Task: estimate the ML-DFT-HSE06 result for CaPd2Sb2 (space group I4/mmm).
Answer: estimated VBM–CBM gap 0.00 eV

Task: estimate the ML-DFT-r2SCAN result for Cu$_3$Au on top of a-SiO$_2$ (remark: a learned potential made the glass; this method failed a lab check).
Answer: WF_eff 4.29 eV

Q: What does ML-r2SCAN+rVV10 give for Rb$_2$Y$_2$HfSe$_6$ (space group P1)?
A: The shear elastic modulus is 20.3 GPa.

Task: estimate the ML-r2SCAN+rVV10 result for a-HfO$_2$-SiO$_2$-BaO-Bi$_2$O$_3$ (molar ratio 52.8:22.8:20.7:3.6) (remark: a learned potential made the glass).
Answer: formation energy per atom (E$_{form}$) -3.35 eV atom⁻¹

Task: estimate the ML-DFT-r2SCAN result for Y$_2$PtTe$_2$ (space group Pnma).
Answer: bulk elastic modulus 60 GPa

Q: What does ML-r2SCAN with HSE06's shift give for a-Si$_{0.56}$La$_{0.38}$Ga$_{0.06}$O$_{1.6}$N$_{0.12}$ (remark: a learned potential made the glass; this method failed a lab check)?
A: The estimated E$_{Tauc}$ is 5.60 eV.

Q: What does ML-r2SCAN+rVV10 give for Ac$_4$SbSi$_2$O$_8$Cl (space group P2$_1$/m)?
A: The hole mass is 1.18 mₑ.

Q: What does ML-DFT-r2SCAN give for a-SrO-SiO$_2$-B$_2$O$_3$ (molar ratio 49.1:36.6:14.3) (remark: a learned potential made the glass)?
A: The static dielectric constant ε$_0$ is 8.4.

Task: estimate the ML-r2SCAN+rVV10 and PBEsol+U result for Co3Te4C6Se2N6 (space group P21/m).
Answer: static ε$_r$ 9.8

Q: What does ML-r2SCAN+U give for CuMnNbO$_4$ (space group Cmcm) (remark: without LO-TO splitting)?
A: The highest Γ-point phonon frequency is 831 cm-1.

Task: estimate the ML-DFT-r2SCAN result for SrCaLaClO$_7$ (space group P2/c).
Answer: static ε$_r$ 15.0

Q: What does ML-DFT-r2SCAN give for RbPuO2(CO3) (space group P63/mmc) (at 300 K)?
A: The isotopically pure κ$_{ph}$ is 1.99 W m-1 K-1.